Estimated by a model fitted to DFT

1. Fddd TiSi2(010) on Fm-3m Co(100): ML-r2SCAN+rVV10 work of separation (WoS) 4.39 J m⁻²
2. I4/mcm Mo5Si3(100) on P6/mmm LaZn5(11-21): ML-r2SCAN+rVV10 work of separation (WoS) 3.54 J m⁻²
3. Bi₃Se₄(0001)/Mg(101̄1) interface: ML-r2SCAN+rVV10 work of separation (WoS) 1.89 J m⁻²
4. P-62m TaN(10-10) on Pnma Ru2Si(001): ML-r2SCAN+rVV10 work of separation (WoS) 4.22 J m⁻²
5. ScSi(010)/Pd(111) interface: ML-r2SCAN+rVV10 work of separation (WoS) 3.9 J m⁻²
6. Ti₅Si₃(0001)/ZrW₂(100) interface: ML-r2SCAN+rVV10 work of separation (WoS) 4.7 J m⁻²
7. tetragonal MoO₂(100)/LiPd(101̄0) interface: ML-r2SCAN+rVV10 work of separation (WoS) 1.41 J m⁻²
8. LaCd(110)/K₂Te(111) interface: ML-r2SCAN+rVV10 (remark: this method failed a lab check: work of separation) work of separation (WoS) 0.41 J m⁻²
9. Fm-3m Ag(111) on I4/mmm HfH2(101): ML-r2SCAN+rVV10 work of separation (WoS) 1.88 J m⁻²
10. Fm-3m PbTe(111) on I41/a SrMoO4(112): ML-r2SCAN+rVV10 work of separation (WoS) 0.29 J m⁻²
11. Hf₂Si(101)/Cu₂ZnGeSe₄(101) interface: ML-r2SCAN+rVV10 (remark: this method failed a lab check: work of separation) work of separation (WoS) 2.72 J m⁻²
12. LiPd(101̄1)/V₃B₂(110) interface: ML-r2SCAN+rVV10 work of separation (WoS) 3.28 J m⁻²
13. Pm-3m ScPt(110) on Fd-3m LiGa(110): ML-r2SCAN+rVV10 work of separation (WoS) 1.84 J m⁻²
14. La(001) on a TiSi(001) substrate: ML-r2SCAN+rVV10 (remark: this method has passed no lab check, and failed one on pairs that react) interfacial cleavage energy 2.32 J m⁻²
15. Ba₂ZrO₄(001)/LaSF(001) interface: ML-r2SCAN+rVV10 work of separation (WoS) 0.67 J m⁻²
16. CrSb(101̄0)/Ta₄AlC₃(0001) interface: ML-r2SCAN+rVV10 work of separation (WoS) 3.11 J m⁻²
17. hexagonal NbN(101̄0)/Cu₃Al(021) interface: ML-r2SCAN+rVV10 work of separation (WoS) 1.96 J m⁻²
18. MnIr(110)/LaZn₅(101̄0) interface: ML-r2SCAN+rVV10 work of separation (WoS) 3.58 J m⁻²
19. Ni₃Ge(111)/BaF₂(110) interface: ML-r2SCAN+rVV10 (remark: this method failed a lab check: work of separation) work of separation (WoS) 0.45 J m⁻²
20. YbIn(110)/PbS(110) interface: ML-r2SCAN+rVV10 (remark: this method failed a lab check: work of separation) work of separation (WoS) 1.5 J m⁻²
21. Ti₅Si₃(101̄0)/NaN₃(011̄2) interface: ML-r2SCAN+rVV10 (remark: this method failed a lab check: work of separation) work of separation (WoS) 1.33 J m⁻²
22. R-3m MoB2(01-12) on P63/mmc Ti2InN(0001): ML-r2SCAN+rVV10 work of separation (WoS) 4.39 J m⁻²
23. MoP₂(010)/Nb₂C(201) interface: ML-r2SCAN+rVV10 work of separation (WoS) 3.68 J m⁻²
24. Os(101̄0)/HfS₃(001) interface: ML-r2SCAN+rVV10 (remark: this method failed a lab check: work of separation) work of separation (WoS) 1.44 J m⁻²